a-AsSbTe (atomic ratio As:Sb:Te = 46:13:41) | ML-r²SCAN+D3 (remark: a learned potential made the glass) | predicted electronic gap not counting tail states: 1.02 eV
a-Si–Al–Ti–O (27.6 at.% Si, 4.8 at.% Al, 1.7 at.% Ti and 65.9 at.% O) | ML-r2SCAN (remark: a learned potential made the glass) | predicted energy gap including band tails: 3.60 eV
amorphous Sr60Ge40 oxide | ML-r2SCAN (remark: a learned potential made the glass) | predicted energy gap including band tails: 3.59 eV
amorphous Si46Al43Y11 oxide | ML-r2SCAN (remark: a learned potential made the glass) | predicted energy gap including band tails: 4.55 eV
amorphous Ge20Si30As17Te33 | ML-HSE06 (remark: a learned potential made the glass) | predicted electronic gap not counting tail states: 1.51 eV
a-Al–Y–Si–O (18.7 at.% Al, 9.9 at.% Y, 9.5 at.% Si and 61.9 at.% O) | ML-HSE06 (remark: a learned potential made the glass) | predicted energy gap including band tails: 5.51 eV
a-Sc–Si–Y–O (20 at.% Sc, 11 at.% Si, 6.8 at.% Y and 62.2 at.% O) | ML-r2SCAN (remark: a learned potential made the glass) | predicted energy gap including band tails: 4.30 eV
a-GeAsSe (atomic ratio Ge:As:Se = 35:23:42) | ML-HSE06 (remark: a learned potential made the glass) | predicted electronic gap not counting tail states: 1.79 eV
a-AlAsTeSe (atomic ratio Al:As:Te:Se = 27:39:25:9) | ML-HSE06 (remark: a learned potential made the glass) | predicted electronic gap not counting tail states: 1.93 eV
amorphous Si73Mg27 oxynitride with 21% N | ML-HSE06 (remark: a learned potential made the glass) | predicted energy gap including band tails: 4.58 eV
amorphous As24Ge19S57 | ML-HSE06 (remark: a learned potential made the glass) | predicted electronic gap not counting tail states: 2.72 eV
amorphous Al60La29Si11 oxide | ML-r2SCAN (remark: a learned potential made the glass) | predicted energy gap including band tails: 4.23 eV
a-Ti–Si–O–N (23.2 at.% Ti, 13 at.% Si, 46.6 at.% O and 17.2 at.% N) | ML-r2SCAN (remark: a learned potential made the glass) | predicted energy gap including band tails: 2.02 eV
a-GeSiAs (atomic ratio Ge:Si:As = 13:34:53) | ML-r²SCAN+D3 (remark: a learned potential made the glass) | predicted electronic gap not counting tail states: 1.57 eV
amorphous Si71Ta22Al7 oxide | ML-r2SCAN (remark: a learned potential made the glass) | predicted energy gap including band tails: 3.95 eV
a-SbSeS (atomic ratio Sb:Se:S = 15:46:39) | ML-r²SCAN+D3 (remark: a learned potential made the glass) | predicted electronic gap not counting tail states: 1.37 eV
amorphous Ti43Sr36Si21 oxide | ML-HSE06 (remark: a learned potential made the glass) | predicted energy gap including band tails: 4.56 eV
a-SiAsTeSe (atomic ratio Si:As:Te:Se = 9:28:13:50) | ML-r²SCAN+D3 (remark: a learned potential made the glass) | predicted electronic gap not counting tail states: 1.63 eV
a-Si–Y–Al–O (22.7 at.% Si, 9.6 at.% Y, 3.2 at.% Al and 64.5 at.% O) | ML-HSE06 (remark: a learned potential made the glass) | predicted energy gap including band tails: 5.83 eV
a-GeAsTeSe (atomic ratio Ge:As:Te:Se = 13:54:15:18) | ML-r²SCAN+D3 (remark: a learned potential made the glass) | predicted electronic gap not counting tail states: 1.27 eV
a-GeSbTe (atomic ratio Ge:Sb:Te = 36:25:39) | ML-HSE06 (remark: a learned potential made the glass) | predicted electronic gap not counting tail states: 1.19 eV
amorphous Ta33La31Ti29Si7 oxide | ML-r2SCAN (remark: a learned potential made the glass) | predicted energy gap including band tails: 3.48 eV
a-Si–Ti–Ta–O–N (28.2 at.% Si, 6.2 at.% Ti, 2.2 at.% Ta, 41.2 at.% O and 22.2 at.% N) | ML-HSE06 (remark: a learned potential made the glass) | predicted energy gap including band tails: 3.06 eV
amorphous Al42Mg36Si11Ti11 oxide | ML-r2SCAN (remark: a learned potential made the glass) | predicted energy gap including band tails: 3.41 eV